compound	space group	case	functional	remark	result
orthorhombic LaInO3(100)/orthorhombic MoO3(100)	-	-	ML-r²SCAN+rVV10	this method failed a lab check	ideal work of separation 0.4 J/m^2
Mn5PdCl12	Imma, #74	-	ML-r²SCAN+U+rVV10	-	formation energy from the elements -1.4 eV atom⁻¹
non-crystalline Si0.73Sr0.24Ti0.03O1.581N0.119	-	-	ML-r2SCAN meta-GGA	a learned potential made the glass	estimated Eg (with band tails) 3.1 eV
LaIr5 on AlGaAs2(110)	-	-	ML-r2SCAN meta-GGA	-	energy per unit interface area -0.4 J/m^2
Co2PdY	I4/mmm, #139	(0 0 1) facet	an ML model of the study of adsorption in HSE06 (starting from r²SCAN+rVV10's structures)	-	oxygen adsorption energy calculated with the HSE06 hybrid functional -1.5 eV
PtMn3	P6_3/mmc, #194	(30-31) facet	ML-r2SCAN meta-GGA	-	work function Φ 4.3 eV
In0.875Ga0.125As/In0.375Al0.625As heterojunction on In0.75Al0.25As(001)	-	-	ML-HSE06 with spin–orbit coupling	this method failed a lab check	electron barrier from the first layer into the second layer 0.8 eV
Pt3Fe	Pm-3m, #221	Pt_Fe + Fe_Pt antisite pair, charge: 0	ML-r2SCAN meta-GGA	-	energy cost of swapping two nearby atoms 0.8 eV